All results below come from a machine-learned surrogate that estimates what the named method would give; none is a calculation or measurement. Some random noise has been added.

When Cu (111) on Y2O3 (110) with 6.3 carbon atoms per square nanometre trapped beneath the film (remark: this method failed a lab check: a work of adhesion's change between two substrates) is treated with ML-estimated r2SCAN+rVV10, the work of separation (relaxed separated slabs minus the joined interface, per unit area, with the impurity on its preferred side) is 1.1 J/m^2.
The ML-estimated r²SCAN relaxed adhesion energy (work per area to split the interface, minimized over which surface keeps the impurity) for Bi (0001)/Mo-terminated MoB2 (0001) with fluorine at a coverage of 1.29 ML between film and substrate (remark: not checked against measurements) is about 0.2 J/m^2.
[ML-estimated r²SCAN] The interfacial work of separation (both surfaces relaxed, impurity retained by the one that binds it more strongly) for Pd (001) bonded to PbF2 (111) with 8.9 atoms/nm² of boron in between (remark: not checked against measurements) is 0.4 J/m^2.
Checked the ML-estimated r2SCAN+rVV10 film-substrate work of separation (including relaxation, with the impurity remaining on the surface where it is more stable) for the Ag (111)/Ti-terminated Ti5Si3 (10-11) boundary decorated with 13.9 atoms/nm² of nitrogen (remark: this method has passed no lab check, and failed one on pairs that react) and got 0.8 J/m^2.
For a system consisting of the Cu (111)/MoO2 (100) interface after the addition of carbon at a dose of 1.3e15 cm^-2 (remark: not checked against measurements), the ML-estimated r²SCAN relaxed interfacial work of separation is 0.56 J/m^2.
Result for the Sn (100)/rock salt-type TaN (110) junction incorporating 6.1 oxygen atoms per square nanometre (remark: this method has passed no lab check, and failed one on pairs that react), ML-estimated r2SCAN+rVV10 level, relaxed adhesion energy (work per area to split the interface, minimized over which surface keeps the impurity): 0.69 J/m^2.
We report the ML-estimated r²SCAN relaxed work of adhesion for TiSi (110) coated with Rh (111), with carbon at a coverage of 0.24 ML at the boundary (remark: not checked against measurements) as about 3.7 J/m^2.
According to ML-estimated r2SCAN+rVV10, the relaxed separation energy per unit area for Sb (0001) on MoO2 (010) with silicon at an areal density of 11.2 nm^-2 where the two meet (remark: this method has passed no lab check, and failed one on pairs that react) equals about 0.5 J/m^2.
For reference, the ML-estimated r²SCAN relaxed interfacial work of separation for the Bi (0001)/Ti-terminated TiB2 (0001) interface after the addition of 6.3e14 chlorine atoms per square centimetre (remark: not checked against measurements) is 0.1 J/m^2.
[ML-estimated r²SCAN] The work of separation for BaF2 (111) covered first with nitrogen at 12.2 atoms per nm² and then with Ni (111) (remark: not checked against measurements) is 0.0 J/m^2.
The value we adopt for the ML-estimated r²SCAN work of separation (relaxed separated slabs minus the joined interface, per unit area, with the impurity on its preferred side) of Pd (111) in contact with SrSnO3 (001) across an interface containing sulfur at 13.0 atoms per nm² (remark: not checked against measurements) is 0.20 J/m^2.
Going by ML-estimated r²SCAN, the relaxed separation work (lower of the values for leaving the impurity on the film or on the substrate) for Pb (111) bonded to RuB2 (110) with chlorine at 2.7 atoms per nm² in between (remark: not checked against measurements) should be 0.73 J/m^2.
This section concerns Pt (111) on Pt-terminated PtCoO2 (0001) with 1.3e15 atoms/cm² of fluorine trapped beneath the film (remark: not checked against measurements), whose film-substrate work of separation (including relaxation, with the impurity remaining on the surface where it is more stable) in ML-estimated r²SCAN is 1.44 J/m^2.
Result for Sn (100) bonded to SrO (110) with boron at an areal density of 3.6 nm^-2 in between (remark: this method failed a lab check: a work of adhesion's change between two substrates), ML-estimated r2SCAN+rVV10 level, work of separation (relaxed separated slabs minus the joined interface, per unit area, with the impurity on its preferred side): 1.2 J/m^2.
ML-estimated r²SCAN relaxed separation work for La (111)/TaB (111) with fluorine at 5.9 atoms per nm² between film and substrate (remark: not checked against measurements): 2.35 J/m^2.
The value we adopt for the ML-estimated r2SCAN+rVV10 relaxed work of separation (impurity left on the energetically preferred surface) of a film of Sc (0001) on Ta-terminated Ta2B (001) with chlorine at an areal density of 8.5 nm^-2 at the interface (remark: this method has passed no lab check, and failed one on pairs that react) is 0.70 J/m^2.
The ML-estimated r2SCAN+rVV10 result for the relaxed separation work of the Ag (001)/BaF2 (111) junction incorporating fluorine at a coverage of 0.75 ML (remark: this method failed a lab check: a work of adhesion's change between two substrates) is 0.88 J/m^2.
